ML estimates for possibly hypothetical materials (not calculations):

Within ML-r2SCAN+rVV10, Na2CuAsS4 (I-4) is found to have an effective mass of electrons of 1.22 m0.

monoclinic CoHgKCl5 (C2/c) was studied in ML-r2SCAN+U+rVV10, where its effective mass of electrons equals 0.72 m0.

Within ML-DFT-r2SCAN, monoclinic UIn2Ba3N6 (C2/m) is found to have an effective mass of electrons of 2.30 m0.

Within ML-DFT-r2SCAN, triclinic Ho6N3S4Cl (P1) is found to have an effective mass of electrons of 1.26 m0.

trigonal W3Pb4La2O18 (P3) was studied in ML-DFT-r2SCAN, where its effective mass of electrons equals 1.93 m0.

Within ML-r2SCAN+rVV10, monoclinic C17H19NO2S (Cc) is found to have an effective mass of electrons of 6.9 m0.

Within ML-r2SCAN+rVV10, orthorhombic PdBiLiSe3 (P212121) is found to have an effective mass of electrons of 0.52 m0.

Within ML-r2SCAN, without spin-orbit coupling, over all directions, monoclinic AlLiO2 (Cm) is found to have an effective mass of electrons of 0.51 m0.

Within ML-r2SCAN+U, triclinic NiVB2O6 (P-1) is found to have an effective mass of electrons of 9.8 m0.

N12H10Se4S2 (P-1) was studied in ML-r2SCAN+rVV10, where its effective mass of electrons equals 1.93 m0.

Within ML-r2SCAN+rVV10, monoclinic MoAgCsS4 (P2) is found to have an effective mass of electrons of 2.28 m0.

cubic Na6O5NbBr (F-43m) was studied in ML-DFT-r2SCAN, where its effective mass of electrons equals 0.53 m0.